A fitted model's guesses (not calculations):

Formula & Symmetry & System & Theory & Activation barrier for hopping [eV] \\
\hline
V2O5 & C2/m, no. 12 & O vacancy migration, ion charge: -2, path: the easiest & ML-HSE06 on a learned potential's paths & 0.68 \\
Ca6MnN5 & P63/mcm & N migration by the vacancy mechanism, charge: -3, path: the easiest & ML-HSE06 on a learned potential's paths & 1.72 \\
BaSrTi8O18 & Pmmn, no. 59 & interstitial Sr (Sr_{i}) diffusion, ion charge: 2, path: the easiest & ML-HSE06 on a learned potential's paths & 2.91 \\
Tb3NS3 & Pnma, no. 62 & Tb vacancy migration, ion charge: 2, path: the easiest & ML-r2SCAN on a learned potential's paths & 1.52 \\
Sc2Ti2O7 & Fd-3m, no. 227 & Sc vacancy migration, ion charge: 3, path: the easiest & ML-HSE06 on a learned potential's paths & 1.68 \\
ZnCu4SnS6 & R-3, no. 148 & Cu vacancy migration, ion charge: 1, path: the easiest & ML-HSE06 on a learned potential's paths & 0.73 \\
Li3P7 & P212121 & Li migration by the vacancy mechanism, charge: 3, path: the easiest & ML-r2SCAN on a learned potential's paths & 0.48 \\
Ba2GeO3 & P63, no. 173 & O vacancy migration, ion charge: -2, path: the easiest & ML-r2SCAN on a learned potential's paths & 0.61 \\
Mg3ZnGa8O16 & P-4m2, no. 115 & Ga vacancy migration, ion charge: 1, path: the easiest & ML-HSE06 on a learned potential's paths & 1.27 \\
RbHgF3 & Pm-3m & Rb migration by the vacancy mechanism, charge: 1, path: the easiest & ML-r2SCAN on a learned potential's paths & 0.95 \\
MgTa2O4 & I41/a, no. 88 & interstitial Mg (Mg_{i}) diffusion, ion charge: 2, path: the easiest & ML-r2SCAN+U on a learned potential's paths & 0.52 \\
Ca4Te3Se & P-43m, no. 215 & Ca vacancy migration, ion charge: 2, path: the easiest & ML-HSE06 on a learned potential's paths & 0.53 \\
SrS & P63mc, no. 186 & Sr vacancy migration, ion charge: 2, path: the easiest & ML-r2SCAN+rVV10 on a learned potential's paths & 0.88 \\
Zr5SrTi3 & P63/mcm, no. 193 & Zr vacancy migration, path: the easiest & ML-r2SCAN on a learned potential's paths & 0.62 \\
CaBiSn & P63mc, no. 186 & Ca vacancy migration, path: the easiest & ML-r2SCAN on a learned potential's paths & 1.23 \\
Sc12V16C10Se15 & Cc & Sc migration by the vacancy mechanism, charge: 2, path: the easiest & ML-HSE06 on a learned potential's paths & 1.96 \\
Ti6Sn2N & P-3m1 & N migration by the vacancy mechanism, path: the easiest & ML-r2SCAN on a learned potential's paths & 2.77 \\
Co3ZnGa3 & Pmma, no. 51 & Ga vacancy migration, path: the easiest & ML-r2SCAN+rVV10 on a learned potential's paths & 0.81 \\
Cd8S7Se & F-43m & Se migration by the interstitial mechanism, path: the easiest & ML-HSE06 on a learned potential's paths & 0.48 \\
SrOsPbBr8 & Pc, no. 7 & interstitial Br (Br_{i}) diffusion, ion charge: 1, path: the easiest & ML-r2SCAN+rVV10 on a learned potential's paths & 0.35 \\
Re & Pm-3n, no. 223 & Re vacancy migration, path: the easiest & ML-r2SCAN on a learned potential's paths & 1.40 \\
MgAl2O4 & Imma, no. 74 & Mg vacancy migration, ion charge: 2, path: the easiest & ML-HSE06 on a learned potential's paths & 0.91 \\
HgMgTe2 & P-4m2, no. 115 & Te vacancy migration, ion charge: -2, path: the easiest & ML-r2SCAN+rVV10 on a learned potential's paths & 0.93 \\
EuOF & P4/nmm, no. 129 & F vacancy migration, path: the easiest & ML-r2SCAN+rVV10 on a learned potential's paths & 0.50 \\
CdTa2O6 & Pnma, no. 62 & Cd vacancy migration, ion charge: 2, path: the easiest & ML-r2SCAN on a learned potential's paths & 2.50 \\
Li5AlO4 & Pbca, no. 61 & Al vacancy migration, ion charge: 2, path: the easiest & ML-r2SCAN on a learned potential's paths & 1.68 \\
Y3LaO6 & Ia-3, no. 206 & O vacancy migration, ion charge: -2, path: the easiest & ML-r2SCAN on a learned potential's paths & 0.82 \\
SrCuO2 & Cmcm, no. 63 & Sr vacancy migration, ion charge: 2, path: the easiest & ML-r2SCAN on a learned potential's paths & 1.40 \\
Pm2YAl4NO9 & R32, no. 155 & Al vacancy migration, ion charge: 2, path: the easiest & ML-r2SCAN on a learned potential's paths & 2.12 \\
CdSnP2 & I-42d, no. 122 & interstitial Cd (Cd_{i}) diffusion, ion charge: 2, path: the easiest & ML-HSE06 on a learned potential's paths & 0.40 \\
NbAs & I41md & As migration by the interstitial mechanism, path: the easiest & ML-r2SCAN on a learned potential's paths & 0.76 \\
Y2Mg3Cd3Ag2Se10 & R32, no. 155 & interstitial Se (Se_{i}) diffusion, path: the easiest & ML-r2SCAN+rVV10 on a learned potential's paths & 0.47 \\